# Surrogate-model predictions for known or invented materials (not first-principles results)

Ba2PdO3 (barium palladium oxide) in No. 15, (010) surface plane, from the bulk band edges | ML-r²SCAN | electron affinity 1.2 eV
Si3N4 in No. 227, (100) surface plane, from the bulk band edges | ML-HSE06 | electron affinity 2.7 eV
Cd3TiO5 (cadmium titanium oxide) in No. 129, (100) surface plane, from the bulk band edges | ML-HSE06 | electron affinity 4.0 eV
NaW2FN4 in No. 11, (010) surface plane, from the bulk band edges | ML-r²SCAN | electron affinity 3.5 eV
NiW2O6 (nickel tungsten oxide) in No. 14, (010) surface plane, from the bulk band edges | ML-r²SCAN | electron affinity 5.1 eV
BeGa2Te2 in Ibam, (031) surface, from the bulk band edges | ML-r2SCAN+rVV10 | electron affinity 3.9 eV
LiBSe2 in No. 25, (001) surface plane, from the bulk band edges | ML-HSE06 | electron affinity 3.1 eV
LaSeF in No. 129, (001) surface plane, from the bulk band edges | ML-HSE06 | electron affinity 4.7 eV